# Surrogate-model predictions for materials that may not exist

With ML-DFT (r2SCAN), we obtain for AuPtRhTi (space group I$\bar{4}$m2) a ΔE$_f$ of -0.65 eV atom⁻¹.

With ML-r2SCAN+rVV10, we obtain for Va$_\text{N}^{0}$ in Ti$_4$MgN$_5$ (space group Immm) (under nitrogen-rich conditions) a defect formation enthalpy ΔH$_f$ of 3.17 eV.